Estimates only: a machine-learned model predicted what each named method would give, and no value below is a calculation or measurement. Some random noise has been added.

For CuZn(110) on GaN(10-10) (wurtzite structure) with an amount of F equivalent to 0.62 ML where the two meet (remark: not checked against measurements), the work of adhesion (energy per area to part the interface into relaxed surfaces, leaving the impurity where the energy is lower) at the estimated r2SCAN level of theory is 1.5 J/m².
The estimated HSE06 result for the association energy (energy released on pairing, with all species neutral) of a single Co adatom trapped at an empty S lattice site in monolayer WS2 is 2.9 eV.
Modelling a monovacancy with one Ge and two Zn substituted in its first shell in silicon with estimated HSE06, one finds that the cluster binding energy (isolated neutral vacancy and dopants minus the neutral cluster) is 4.2 eV.
What does estimated HSE06 give for the neutral binding energy (referenced to the two isolated neutral defects, positive if pairing is favoured) of the first-neighbour pair formed by an adsorbed Hf atom and substitutional Si on the Mo site in monolayer MoS2? 2.91 eV.
The estimated HSE06 prediction for the neutral-pair binding energy (positive when the pair is more stable than its separate neutral parts) of the 1NN complex of interstitial Zn with Hf at an interstitial site in Ge is 1.06 eV.
Estimated HSE06 | W on the Si sublattice adjacent to substitutional Zr in silicon | binding energy (energy released when two neutral defects form a neutral pair) | 2.0 eV
Estimated r2SCAN+rVV10 predicts the relaxed interfacial work of separation for an overlayer of TiN(001) on ζ-Fe2N-type V2C(110) with a sheet density of 4.6e14 Ti atoms per cm² at the buried interface (remark: this method has passed no lab check, and failed one on pairs that react) to be about 3.0 J/m².
The value we adopt for the estimated r2SCAN+rVV10 relaxed separation work of MnP-type NiSi(111) coated with Sb(0001), with a sheet density of 1.1e15 S atoms per cm² at the boundary (remark: this method has passed no lab check, and failed one on pairs that react) is 0.7 J/m2.
Within estimated r2SCAN, the segregation energy per dopant atom for an interface between YGa and Si(111) containing Zr at an interstitial site (remark: an idealized interface) comes to about -2.4 eV.
Method: estimated HSE06; property: pair binding energy (energy of the isolated neutral defects minus that of the neutral pair); structure: the Be_Ge substitutional defect as a nearest neighbour of Sc at an interstitial site in quartz-type GeO2; value: 7.3 eV.
For an extra Mo atom between lattice sites at the ScCo/Si(110) interface (remark: an idealized interface), the best-site segregation energy (interface minus semiconductor interior) at the estimated r2SCAN level of theory is -2.1 eV.
Note that the estimated r2SCAN relaxed film-substrate work of separation for RuAl(110) deposited over N at 5.2 atoms per nm² on α-MoB-type WB(112) (remark: not checked against measurements) is 3.2 J/m2.
[estimated r2SCAN] The segregation energy (minimum dopant energy over interface sites minus its energy within the semiconductor) for the BaGe/Si(111) interface with interstitial Ni (remark: an idealized interface) is -0.5 eV.
